Machine-learning estimates, not calculations

ML-HSE06 run on diamond-cubic Ge, nearest-neighbour pair of Ba substituting for Ge and Zn on the Ge sublattice (remark: shallow levels aren't counted) finished: +1/0 charge-state transition energy above the VBM = 0.13 eV
ML-predicted HSE06 run on α-Al2O3, Sn_Al-Zn_Al pair finished: binding energy in the neutral charge state = 5.56 eV